Estimated by a model fitted to DFT

SiC (P63mc), Ni migration by the interstitial mechanism, 4H, charge +1
functional: estimated r2SCAN meta-GGA
migration barrier: 1.56 eV

diamond-cubic Si (Fd-3m, cubic), diffusion of interstitial W, q = +2
functional: ML-predicted r2SCAN meta-GGA
migration barrier: 1.74 eV

zinc-blende ZnSe (F-43m, cubic), vacancy-mediated Nb diffusion on the Zn sublattice, q = 0
functional: surrogate r2SCAN meta-GGA
migration barrier: 1.67 eV

zinc-blende GaSb (F-43m, cubic), diffusion of interstitial Mn, q = +2
functional: surrogate r2SCAN meta-GGA
migration barrier: 0.59 eV